Tb3Tm2Fe5O15 in Pnma
functional: ML-r2SCAN
remark: 4f levels left out
estimated Eg: 1.2 eV

non-crystalline As₁₃Ge₆Te₆₇Se₁₄
functional: ML-r2SCAN+D3
remark: a learned potential made the glass
estimated band gap excluding tail states: 1.0 eV

ZrGe7O16 in Cmmm
functional: ML-r2SCAN
E_form: -2.0 eV/atom

Sr2MgWO6 in I4/m, O vacancy, in the growth that favours it most
functional: ML-r2SCAN with HSE06 band edges
remark: further charges may be stable
ΔHf (EF = E_VBM + Eg/2): -0.8 eV

GdRu4Sn6 in I-42m, (001) surface
functional: ML-r2SCAN
γ_surf: 1.4 J/m²

As₈Ga₇In in F4̄3m, substitutional tin on the arsenic site (Sn(As))
functional: ML-r2SCAN with HSE06 band edges
remark: further charges may be stable
acceptor ionization energy (-1/0): 0.2 eV

Al₃Ga₅Se₁₂ in R3m
functional: ML-r2SCAN+rVV10
E_form: -0.8 eV/atom

Au₈Co₁₂Mg₅Y₄ in Imm2
functional: ML-r2SCAN
ħω_p: 2.9 eV